Neural-network predictions for real and hypothetical materials (not simulated directly)

| formula | symmetry | functional | combined IR intensity of all vibrational modes [km/mol] |
|---|---|---|---|
| tetragonal Mg3ZnTe4 | I-42m | ML-r²SCAN and PBEsol+U | 1843 |
| orthorhombic Cu2Co(SeO3)2Cl2 | Pnnm | ML-r²SCAN+U and HSE06 | 5910 |
| KUF6 | R-3 | ML-r²SCAN+U and HSE06 | 1827 |
| hexagonal Y3GaCo2Mo3O18 | P-6c2 | ML-PBEsol+U | 25035 |
| RbOsO4 | I41/a | ML-r²SCAN and HSE06 | 1616 |
| KNa3Li12Si4O16 | I4/m | ML-r2SCAN | 16831 |
| Li2Cu(NO3)4 | P-1 | ML-r²SCAN and HSE06 | 9718 |
| tetragonal HgNd2ZnO5 | I4/mcm | ML-r2SCAN | 6660 |
| NaZn2AlTe4 | I-4 | ML-r²SCAN and HSE06 | 1553 |
| tetragonal NaGaO2 | P4_12_12 | ML-r2SCAN | 1613 |
| rhombohedral MgBaTe2 | R-3m | ML-r²SCAN+rVV10 and r²SCAN | 1182 |
| monoclinic BiAlF5 | C2/c | ML-r²SCAN and HSE06 | 3028 |
| orthorhombic CaAgVO4 | Cmcm | ML-r2SCAN | 5156 |
| orthorhombic YVO4 | Cmcm | ML-r2SCAN | 6485 |
| tetragonal CsIn5S8 | P-42m | ML-r²SCAN+rVV10 and r²SCAN | 3869 |
| tetragonal Ra2CuWO6 | I4/mmm | ML-r²SCAN and HSE06 | 10306 |
| rhombohedral Sc2(CN2)3 | R-3c | ML-r2SCAN | 22729 |
| trigonal Nd2O2(CN2) | P-3m1 | ML-r2SCAN | 8170 |
| CuHfF6 | P-1 | ML-r²SCAN and HSE06 | 2513 |
| hexagonal RaZn(BO3)F | P-6 | ML-r2SCAN | 4197 |
| BiBO2Te | Cmc21 | ML-r2SCAN | 6961 |
| NaAs | P212121 | ML-r2SCAN | 225 |
| rhombohedral Cs4PbF6 | R-3c | ML-r²SCAN+rVV10 and r²SCAN | 2131 |
| triclinic C14H9MnO7 | P-1 | ML-r2SCAN | 11974 |
| monoclinic Ba2PN3 | C2/c | ML-r2SCAN | 7488 |
| trigonal La3Ga5CO14 | P321 | ML-r2SCAN | 17640 |
| YGaO3 | C2/c | ML-r2SCAN | 3545 |
| BaCa2Sb2 | P-3m1 | ML-r²SCAN+rVV10 and r²SCAN | 973 |
| CaZnSi2O6 | C2/c | ML-r2SCAN | 7034 |
| Sr5Ga3AsO12 | P21/c | ML-r2SCAN | 13424 |
| monoclinic Sr6Ca9Al5As6P9 | P2_1/c | ML-r2SCAN | 10822 |